Within ML-r2SCAN shifted to the HSE06 gap + SOC, FrIF2 [R-3m, #166] is found to have a Δn(λ → ∞) of 0.200.